Neural-network predictions for known or invented materials:

## Co6CuZr (space group P4/mmm, no. 123)
ML-r2SCAN meta-GGA results
C11: 246 GPa

## Pd3ZnH (space group Pm-3m)
ML-r2SCAN meta-GGA results
magnetic moment: 0.00 μB per atom